# Machine-learning estimates for known or invented materials (not calculations)

Mn (space group P4132), dilute Sr solute | ML-r2SCAN | ΔH_sol (elemental solute reference) 3.00 eV
C13H15NO (space group P-1) | ML-r2SCAN and PBEsol | high-frequency dielectric constant 2.97
cubic NaCl(110) on cubic LiI(110) | ML-r2SCAN+rVV10 with HSE06 band edges | VBO (film − the substrate) -2.39 eV
NiPdP4 (space group P2/m) | ML-r2SCAN | ΔHf -0.39 eV atom⁻¹